Compound & Space group & Functional & Electrical resistivity at 300 K [μΩ-cm] \\
\hline
CHf5N5 & R3m & ML-r2SCAN & 31.0 \\
Rh3Mg2K & P4/mmm & ML-r2SCAN & 14.3 \\